Estimates for ideal, clean interfaces

SrCO3(100) on Cr2O3(0001) / ML-estimated r2SCAN+rVV10 / work of separation 1.1 J/m²
HfIr3(111) on Zr3O(0001) / ML-estimated r2SCAN+rVV10 / work of separation 5.4 J/m²
Pb(111)/HfSi2(111) (C49 structure) interface / ML-estimated r2SCAN+rVV10 (remark: this method has passed no lab check, and failed one on pairs that react) / work of separation 1.2 J/m²
R-3m La2GeI2(0001) on P63/mmc K3Sb(0001) / ML-estimated r2SCAN+rVV10 / work of separation 0.3 J/m²
KH(110) on PrScO3(001) / ML-estimated r2SCAN+rVV10 / work of separation 0.9 J/m²
VN(100) on CsS(101) / ML-estimated r2SCAN+rVV10 (remark: this method failed a lab check: work of separation) / work of separation 0.5 J/m²
SrSn(010) on MoSe2(0001) / ML-estimated r2SCAN+rVV10 (remark: this method failed a lab check: work of separation) / work of separation 0.7 J/m²
AgYTe2(001) on KCl(100) / ML-estimated r2SCAN+rVV10 / work of separation 0.2 J/m²
NbAu2(10-10) on Os(0001) / ML-estimated r2SCAN+rVV10 / work of separation 5.4 J/m²
Cd(0001) on Zn2V2O7(110) / ML-estimated r2SCAN+rVV10 (remark: this method failed a lab check: work of separation) / work of separation 0.6 J/m²
I41/amd Sn(101) on P6/mmm LaZn5(10-10) / ML-estimated r2SCAN+rVV10 / work of separation 1.9 J/m²
Cu(111) on Li3P(0001) / ML-estimated r2SCAN+rVV10 (remark: this method failed a lab check: work of separation) / work of separation 1.2 J/m²
FeAl3Si2(001) on CuPN2(101) / ML-estimated r2SCAN+rVV10 (remark: this method failed a lab check: work of separation) / work of separation 3.1 J/m²
ScAs(100) on Mo2N(001) / ML-estimated r2SCAN+rVV10 / work of separation 2 J/m²
TiSi2(001) [Cmcm] on Nd2O2S(0001) / ML-estimated r2SCAN+rVV10 (remark: this method failed a lab check: work of separation) / work of separation 1.2 J/m²
TiN(001) on TeO2(101) (paratellurite structure) / ML-estimated r2SCAN+rVV10 (remark: this method failed a lab check: a work of adhesion's change between two substrates) / work of separation 0.8 J/m²
Immm V3B4(110) on I4/mmm La2O2Te(103) / ML-estimated r2SCAN+rVV10 (remark: this method failed a lab check: work of separation) / work of separation 1.4 J/m²
YH2(111) on BaMg2P2(0001) / ML-estimated r2SCAN+rVV10 (remark: this method failed a lab check: work of separation) / work of separation 0.9 J/m²
δ-NbN(100) on AgScSe2(10-12) / ML-estimated r2SCAN+rVV10 (remark: this method failed a lab check: work of separation) / work of separation 1.2 J/m²
RbLaSe2(0001) on Dy2O2Te(103) / ML-estimated r2SCAN+rVV10 / work of separation 0.3 J/m²
WSi2(101) on Tl(0001) / ML-estimated r2SCAN+rVV10 / work of separation 1.4 J/m²
LaTe(100) on Ru2B3(10-12) / ML-estimated r2SCAN+rVV10 / work of separation 2.5 J/m²
MoP(0001) on δ-NbN(100) / ML-estimated r2SCAN+rVV10 / work of separation 3.5 J/m²
ZrTe3(001) on ThRh3(111) / ML-estimated r2SCAN+rVV10 / work of separation 1.8 J/m²